According to ML-PBEsol, PrTi2Si2Ru3 (Pm) has a room-temperature resistivity of 72 μΩ cm.